{"formula": "S12Pd12C5", "sg": "F-43m", "xc": "ML-GGA-PBEsol", "rigidity modulus [GPa]": 27.1}
{"formula": "cesium hafnium nitride CsHf2N3", "sg": "P63/mmc", "xc": "ML-r2SCAN meta-GGA", "rigidity modulus [GPa]": 77}